Estimates for ideal, clean interfaces

| formula | functional | remark | W$_{sep}$ [J m-2] |
|---|---|---|---|
| tetragonal YSi$_2$(001) deposited on L12 Ni$_3$Si(100) | ML-r²SCAN+rVV10 | - | 4.42 |
| monoclinic TaTe$_2$(20$\bar{1}$) deposited on CsCl-type TiRe(100) | ML-r²SCAN+rVV10 | - | 1.98 |
| CsCl-type TiRe(110) deposited on cubic LaPb$_3$(110) | ML-r²SCAN+rVV10 | - | 2.52 |
| Pd(111)/RuB$_2$(210) interface | ML-r²SCAN+rVV10 | this method has passed no lab check, and failed one on pairs that react | 3.96 |
| hexagonal Mg(10$\bar{1}$0) deposited on hexagonal ZrNi$_3$(0001) | ML-r²SCAN+rVV10 | - | 2.72 |
| P63/mmc Zr(10-11) on P-3m1 La2O2Se(01-11) | ML-r²SCAN+rVV10 | this method failed a lab check: work of separation | 1.66 |
| orthorhombic perovskite YScO$_3$(001) deposited on tetragonal ZnF$_2$(100) | ML-r²SCAN+rVV10 | - | 2.35 |
| cubic Ca(100) deposited on rhombohedral RbDyS$_2$(10$\bar{1}$1) | ML-r²SCAN+rVV10 | this method failed a lab check: work of separation | 1.01 |
| orthorhombic TiGe$_2$(001) deposited on hexagonal Ti$_2$AlC(0001) | ML-r²SCAN+rVV10 | - | 4.11 |
| NaCl-type ThP(100) deposited on cubic LaPt$_2$(100) | ML-r²SCAN+rVV10 | - | 2.15 |
| P6222 NbGe2(10-10) on I4/mcm Pt3Ge(101) | ML-r²SCAN+rVV10 | - | 3.09 |
| bcc Cr(110) deposited on hexagonal TaSi$_2$(10$\bar{1}$0) | ML-r²SCAN+rVV10 | - | 3.88 |
| R3m NiS(11-20) on Pbam Ru5Si3(010) | ML-r²SCAN+rVV10 | - | 2.76 |
| cubic TaC(100) deposited on trigonal Ce$_2$N$_2$Se(01$\bar{1}$1) | ML-r²SCAN+rVV10 | this method failed a lab check: work of separation | 1.43 |
| hexagonal LaZn$_5$(10$\bar{1}$0) deposited on tetragonal Nb$_5$Se$_4$(100) | ML-r²SCAN+rVV10 | - | 1.07 |
| Mg(0001) on Si-ended Mo5Si3(110) (W5Si3 structure) | ML-r²SCAN+rVV10 | this method has passed no lab check, and failed one on pairs that react | 1.75 |
| hexagonal Nb$_2$AlC(0001) deposited on trigonal IrGe$_4$(10$\bar{1}$0) | ML-r²SCAN+rVV10 | - | 3.99 |
| hexagonal Mg(10$\bar{1}$0) deposited on hexagonal WS$_2$(0001) | ML-r²SCAN+rVV10 | this method failed a lab check: work of separation | 0.62 |
| cubic ZrRu(100) deposited on cubic HgF$_2$(111) | ML-r²SCAN+rVV10 | this method failed a lab check: work of separation | 4.96 |
| 3C-Ag(100) deposited on NaCl-type GdSb(100) | ML-r²SCAN+rVV10 | - | 1.5 |
| In(101) on LiCl(110) (rock salt structure) | ML-r²SCAN+rVV10 | this method failed a lab check: a work of adhesion's change between two substrates | 0.31 |
| tetragonal Sn(110) deposited on cubic LuMg(110) | ML-r²SCAN+rVV10 | - | 2.2 |
| Fddd RuAl2(001) on Pnma BaH2(001) | ML-r²SCAN+rVV10 | - | 1.19 |
| cubic CoGa(110) deposited on trigonal Co$_2$AlSi$_2$(11$\bar{2}$0) | ML-r²SCAN+rVV10 | - | 3.14 |